Machine-learning estimates, not calculations

At the estimated r²SCAN+rVV10 level, a film of C2/m CuAl(001) on P6/mmm NdGa2(0001) shows an ideal work of separation of 2.84 J m-2.

According to estimated r²SCAN+rVV10, a film of P63/mmc magnesium(10-11) on P42/mnm magnesium fluoride (110) (remark: this method failed a lab check: work of separation) has an ideal work of separation of 0.68 J m-2.

At the estimated r²SCAN+rVV10 level, a film of Fm-3m dysprosium dihydride (111) on P-3m1 titanium ditelluride (0001) shows an ideal work of separation of 1.37 J m-2.

At the estimated r²SCAN+rVV10 level, Pm-3n V3Sn(100) on P-6m2 WC(11-20) shows an ideal work of separation of 5.4 J m-2.

At the estimated r²SCAN+rVV10 level, P6/mmm NdGa2(0001) on P-3m1 SnS2(0001) (remark: this method failed a lab check: work of separation) shows an ideal work of separation of 2.8 J m-2.

According to estimated r²SCAN+rVV10, a film of Pm-3m HoMg(110) on P-3m1 magnesium iodide (0001) (remark: this method failed a lab check: work of separation) has an ideal work of separation of 0.4 J m-2.

According to estimated r²SCAN+rVV10, a film of Pnma diniobium carbide (201) on Cmc21 potassium triselenide (110) (remark: this method failed a lab check: work of separation) has an ideal work of separation of 2.83 J m-2.

According to estimated r²SCAN+rVV10, a film of Pnma Cr3C(011) on P-43m copper niobium sulfide (100) (remark: this method failed a lab check: work of separation) has an ideal work of separation of 2.56 J m-2.